Estimated by a model fitted to DFT

Compound; Space group; System; Functional; Result
beta-Ga2O3; C2/m; complex of magnesium on the gallium site and a chromium interstitial; ML-estimated HSE06; fixed-charge binding energy for Mg_Ga(0) + Cr_i(+3) → Mg_Ga–Cr_i(+3) 1.05 eV
4H-SiC; P63mc; Be-on-Si substitution in the first coordination shell of Ag substituting for Si; ML-estimated HSE06; binding energy of the 0 complex 0.99 eV
alpha-Al2O3; R-3c; C in place of one Al atom next to a Li atom occupying an Al site; ML-predicted HSE06; binding energy of the complex formed via C_Al(+1) + Li_Al(+1) → C_Al–Li_Al(+2) 1.34 eV
diamond-cubic Ge; Fd-3m; Bi-on-Ge substitution immediately neighbouring Ru at a site normally held by Ge; estimated HSE06; neutral binding energy 0.55 eV
2H-WSe2; -; Ni_i defect as a nearest neighbour of substitutional Cl on the Se site; ML-HSE06; fixed-charge binding energy (q = 0) 0.14 eV
ZB InP; -; Hf at a site normally held by In with the O_P substitutional defect as its nearest neighbour; ML-predicted HSE06; binding energy (positive if they attract) (Fermi level at the valence band's top) -0.11 eV
monoclinic HfO2; -; N_i interstitial beside an extra, interstitial nitrogen atom; ML-predicted HSE06; binding energy in the neutral charge state 1.87 eV
Hf0.5Zr0.5O2 in hafnia's polar orthorhombic form, with Hf and Zr in alternate (001) planes; -; substitutional Y on the Hf sublattice paired with a missing Hf atom; ML-predicted HSE06; charge-neutral pair binding energy 0.86 eV
beta-Si3N4; P63/m; interstitial Fe in the first coordination shell of C at a site normally held by Si; surrogate HSE06; binding energy of the -4 complex 2.3 eV
cubic In2O3; -; nearest-neighbour pair of Ga substituting for In and a single Ta atom replacing In; ML-HSE06; binding energy (positive if they attract) (between neutral defects) 0.12 eV
zinc-blende GaAs; F-43m; Sn at a site normally held by Ga as a nearest neighbour of Cu at an interstitial site; ML-predicted HSE06; binding energy of the 0 complex 0.5 eV
zinc-blende GaP; -; Hf on Ga's site next to Zn on Ga's site; surrogate HSE06; neutral-state association energy 2.62 eV